CaMg2Cu9 (Pca21, no. 29) / ML-r²SCAN / plasma frequency 5.2 eV
Zr4Fe3Ni10Mo3O30 (C2, no. 5), neutral Fe vacancy, iron chemical potential at its upper limit / ML-r²SCAN+U / formation energy 1.5 eV
amorphous Zn56In44 oxide / ML-r²SCAN+rVV10 (remark: a learned potential made the glass) / formation energy -1.6 eV/atom
2L-MnGeTe3 / ML-r²SCAN+rVV10 (remark: this method failed a lab check) / work of separation 0.33 J/m²